# Machine-learning estimates for materials that may not exist (not calculations)

| formula | symmetry | method | Fermi-level density of states [per eV per atom] |
|---|---|---|---|
| Al4NbGdGe2 | R-3m, no. 166 | ML-DFT-r2SCAN | 0.265 |
| YSi2In | Pnma, no. 62 | ML-DFT-r2SCAN | 0.267 |
| Tl2Ag4SnPt2Pb2 | P4/mbm | ML-r²SCAN+rVV10 | 0.357 |
| Sn3CuNb4 | P4/mmm, no. 123 | ML-DFT-r2SCAN | 0.488 |
| LaIrIn4 | Pmma | ML-DFT-r2SCAN | 0.260 |
| AuCa6N2 | R-3m, no. 166 | ML-r²SCAN+rVV10 | 0.360 |
| Ga3In5Si2 | Cmcm, no. 63 | ML-DFT-r2SCAN | 0.367 |
| ScFe2RuTa | P4/mmm | ML-DFT-r2SCAN | 0.495 |
| DyMg | Pm-3m | ML-DFT-r2SCAN | 1.22 |
| YbPrS3 | Cmcm, no. 63 | ML-r²SCAN+rVV10 | 0.146 |
| Pt2Al2YSr3 | Pm, no. 6 | ML-DFT-r2SCAN | 0.640 |
| HfCoNi4 | C2 | ML-DFT-r2SCAN | 0.700 |
| MgPt3B | R-3m | ML-DFT-r2SCAN | 0.223 |
| In6GaCu | P4/mmm, no. 123 | ML-DFT-r2SCAN | 0.405 |
| Au2Sn7Lu2La3 | P-1, no. 2 | ML-DFT-r2SCAN | 0.428 |
| Ti16Si21Bi3Rh28 | P3, no. 143 | ML-DFT-r2SCAN | 0.342 |
| Zn5PdIr | P4/mmm, no. 123 | ML-DFT-r2SCAN | 0.316 |
| SrY2Ga3 | P4/mmm | ML-DFT-r2SCAN | 0.508 |
| LaGeAs3 | Pbca, no. 61 | ML-DFT-r2SCAN | 0.197 |
| Pt3La2SiGe4 | Fmmm, no. 69 | ML-DFT-r2SCAN | 0.353 |
| NiZrP | P-62m, no. 189 | ML-DFT-r2SCAN | 0.614 |
| InBa2Ge2 | C2/m, no. 12 | ML-DFT-r2SCAN | 0.377 |
| SrSbGe | P-6m2, no. 187 | ML-DFT-r2SCAN | 0.382 |
| NbHf4Y7CaN12 | I4mm, no. 107 | ML-DFT-r2SCAN | 0.246 |
| BiInPt5 | P4/mmm, no. 123 | ML-DFT-r2SCAN | 0.256 |
| TaSbAs | C2/m, no. 12 | ML-DFT-r2SCAN | 0.127 |
| Ni2CuCoCa4P4 | I4/mmm, no. 139 | ML-DFT-r2SCAN | 0.433 |
| Sc3RuCu2 | P4/mmm | ML-DFT-r2SCAN | 0.597 |
| SIrInSn | Cmc21, no. 36 | ML-DFT-r2SCAN | 0.291 |
| Rh6Pd5Co4In15Sc15 | P-62m, no. 189 | ML-DFT-r2SCAN | 0.499 |
| Ba2GeLaS4 | P2/m, no. 10 | ML-r²SCAN+rVV10 | 0.266 |
| PtGaIrCo | F-43m, no. 216 | ML-DFT-r2SCAN | 0.341 |